Values estimated by a neural network for real and hypothetical materials

[ML-DFT (r2SCAN)] Li2CdGeS4 (Pmn21, orthorhombic): predicted band gap = 2.8 eV
[ML-r2SCAN and r2SCAN+rVV10] GeAs2Te4 (C2/m, monoclinic): electronic permittivity = 32
[ML-r2SCAN+rVV10] RbWS2 (P-1, triclinic): energy of formation = -0.9 eV per atom
[ML-DFT (r2SCAN)] amorphous SiO2/HfO2 with a mixed-oxide dipole layer (50% Ga, 50% Mo) (remark: a learned potential made the glass; this method failed a lab check; the HfO2 is largely crystalline): threshold shift = -0.02 V